Surrogate-model predictions

Calculations on a Pm-3m ZrRh3(100)/Fm-3m Th(100) stack with surrogate r2SCAN+rVV10 yield a work of separation of 4.63 J/m².
Calculations on a Cmcm Fe3Al2Si4(010)/Pm-3n V3Sb(110) stack with surrogate r2SCAN+rVV10 yield a work of separation of 5.11 J/m².
With surrogate r2SCAN+rVV10, we obtain for R-3 MgTiO3(0001) on R-3 ZnGeO3(0001) a work of separation of 2.24 J/m².
With surrogate r2SCAN+rVV10, we obtain for a P63/mmc AgAlO2(10-10)/Pm-3m CsCl(110) stack a work of separation of 0.45 J/m².
Calculations on a R-3m PdCoO2(01-12)/P-43n Ag3PO4(110) stack with surrogate r2SCAN+rVV10 (remark: this method failed a lab check: work of separation) yield a work of separation of 1.11 J/m².
Calculations on Pnma TiB(101) on P6/mmm LaZn5(10-10) with surrogate r2SCAN+rVV10 yield a work of separation of 3.21 J/m².
Calculations on a Pnma PtGe(001)/P63mc InN(10-10) stack with surrogate r2SCAN+rVV10 (remark: this method failed a lab check: work of separation) yield a work of separation of 2.89 J/m².
Calculations on a R-3c Ga2O3(0001)/R-3m CdCl2(0001) stack with surrogate r2SCAN+rVV10 yield a work of separation of 0.27 J/m².
Calculations on a Pbcn FeAl3Si2(001)/Fm-3m Ni(111) stack with surrogate r2SCAN+rVV10 yield a work of separation of 4.07 J/m².
With surrogate r2SCAN+rVV10, we obtain for a Cmcm ZrSi2(010)/Fm-3m NaF(100) stack (remark: this method failed a lab check: work of separation) a work of separation of 0.64 J/m².
With surrogate r2SCAN+rVV10, we obtain for an I4/mmm TaNi2(110)/Cmcm ZrSi(010) stack a work of separation of 3.81 J/m².
Calculations on Cmcm V2B3(010) on P213 RhSi(100) with surrogate r2SCAN+rVV10 yield a work of separation of 4.01 J/m².
Calculations on K(110) bonded to MoN(10−10) (δ-MoN type) with surrogate r2SCAN+rVV10 (remark: this method has passed no lab check, and failed one on pairs that react) yield a work of separation of 1.04 J/m².
With surrogate r2SCAN+rVV10, we obtain for Cmcm ZrTe5(010) on P6/mmm ThNi2(10-11) a work of separation of 1.6 J/m².
Calculations on a R-3m CdCl2(0001)/Fm-3m Xe(111) stack with surrogate r2SCAN+rVV10 yield a work of separation of 0.11 J/m².
Calculations on a P63/mmc Zr2N2S(0001)/R-3m Bi2Se3(0001) stack with surrogate r2SCAN+rVV10 yield a work of separation of 0.29 J/m².
Calculations on Pt3Sn(111) bonded to ZrN(110) (rock salt type) with surrogate r2SCAN+rVV10 (remark: this method has passed no lab check, and failed one on pairs that react) yield a work of separation of 3.38 J/m².
With surrogate r2SCAN+rVV10, we obtain for Ce(001) bonded to B-terminated ScB2(0001) (aluminium diboride type) (remark: this method has passed no lab check, and failed one on pairs that react) a work of separation of 5.12 J/m².
Calculations on a P-62m Pt2Ge(10-11)/Pm-3m RuAl(100) stack with surrogate r2SCAN+rVV10 yield a work of separation of 4.37 J/m².
With surrogate r2SCAN+rVV10, we obtain for an I4/mmm Ca4P2O(001)/Fdd2 Ba3P4(100) stack a work of separation of 0.79 J/m².
Calculations on a Fm-3m Au(111)/P4/nmm PrOI(001) stack with surrogate r2SCAN+rVV10 (remark: this method failed a lab check: work of separation) yield a work of separation of 0.37 J/m².
With surrogate r2SCAN+rVV10, we obtain for Pm-3n Nb3Au(100) on Cmcm CaAg(001) a work of separation of 2.28 J/m².
Calculations on a Fd-3m LaPt2(110)/P42/mnm NiF2(100) stack with surrogate r2SCAN+rVV10 (remark: this method failed a lab check: work of separation) yield a work of separation of 1.33 J/m².
Calculations on Pm-3n Cr3Si(110) on P4/mmm TaRu(101) with surrogate r2SCAN+rVV10 yield a work of separation of 5.39 J/m².
Calculations on C2/c Nb2O5(100) on Fm-3m Cs2GeF6(111) with surrogate r2SCAN+rVV10 yield a work of separation of 0.25 J/m².
Calculations on a P6/mmm YSi2(10-10)/P42/mnm MoO2(100) stack with surrogate r2SCAN+rVV10 yield a work of separation of 1.71 J/m².
With surrogate r2SCAN+rVV10, we obtain for a Pm-3m VTc(100)/P42/mnm GeO2(100) stack (remark: this method failed a lab check: work of separation) a work of separation of 3.31 J/m².
With surrogate r2SCAN+rVV10, we obtain for a P6/mmm HfB2(10-11)/F-43m GaSb(111)A stack (remark: this method failed a lab check: work of separation) a work of separation of 1.8 J/m².
With surrogate r2SCAN+rVV10, we obtain for Fm-3m YPo(100) on P63/mmc BN(0001) (remark: this method failed a lab check: work of separation) a work of separation of 0.37 J/m².
With surrogate r2SCAN+rVV10, we obtain for a P-3m1 MgBe2N2(0001)/Fm-3m Be2C(111) stack a work of separation of 3.67 J/m².
With surrogate r2SCAN+rVV10, we obtain for a Cmcm NiB(110)/C2/m CuAl(001) stack a work of separation of 3.28 J/m².
With surrogate r2SCAN+rVV10, we obtain for a C2/c Ta6S(001)/P-62m Pd2Si(11-21) stack a work of separation of 4 J/m².